Estimated by a model fitted to DFT

surrogate DFT (r2SCAN) run on HfO2 in Pca21, Ni migration by the vacancy mechanism, polar orthorhombic, on Hf's site, paired with a vacancy of Hf, charge +2 finished: migration barrier = 2.89 eV
ML-predicted hybrid DFT (HSE06) run on m-ZrO2, Ba_Zr–C_O complex (remark: shallow levels aren't counted) finished: (4+/6+) level relative to the valence band maximum = 0.6 eV
surrogate DFT (r2SCAN) run on cubic indium oxide In2O3 in Ia-3, C interstitial migration, bixbyite, net charge +4 finished: migration barrier = 1.77 eV
estimated hybrid DFT (HSE06) run on tetragonal SrTiO3 in I4/mcm, Zn on Ti's site next to Zn on Ti's site finished: Eb for neutral pair from neutral constituents (positive means attraction) = 0.68 eV
surrogate hybrid DFT (HSE06) run on low quartz (SiO2), C_Si–Cu_Si complex finished: Eb for neutral pair from neutral constituents (positive means attraction) = 1.36 eV
estimated hybrid DFT (HSE06) run on cubic BAs in F-43m, Ca_B–Hf_B complex (remark: shallow levels aren't counted) finished: (0/+) level relative to the valence band maximum = 0.31 eV
ML-hybrid DFT (HSE06) run on 4H-SiC, N_Si–Ta_C complex (remark: shallow levels aren't counted) finished: (-/0) level's depth below the conduction band minimum = 0.27 eV
ML-hybrid DFT (HSE06) run on beta-Si3N4, Sc at the Si position adjacent to an interstitial vanadium atom finished: Eb for (Sc_Si-vanadium_i)′′ from Sc_Si′ + vanadium_i′ (positive means attraction) = 0.13 eV